crystal; space group; theory; volume [Å³/atom]
hexagonal TiBeSi; P63/mmc; ML-DFT (r2SCAN); 12.4